Bi2Ge2O7 (P2_1/m) by ML-hybrid DFT (HSE06) -> predicted band gap E_g 3.95 eV
Ag8Zn3Yb4TiF28 (Pm) by ML-hybrid DFT (HSE06) -> predicted band gap E_g 0.37 eV
Zn4H2SBr4 (I41/amd) by ML-hybrid DFT (HSE06) -> predicted band gap E_g 4.34 eV
Rb2Hf6O13 (C2/m) by ML-hybrid DFT (HSE06) -> predicted band gap E_g 5.95 eV